formula, space group, case, theory, isotopically pure κph [W/m-K]
barium samarium yttrium sulfide Ba2Sm3Y13S26, #142, 300 K, ML-r2SCAN, 1.8
magnesium gallium mercury sulfide Mg7Ga2Hg2S12, #31, 300 K, ML-r2SCAN+rVV10, 2.4